Estimates from a network trained on simulations for known or invented materials.

With ML-r2SCAN+rVV10, we obtain for AsOBr3 (space group P-421m) an electron effective mass m_e* along the c direction of 1.02 m_0.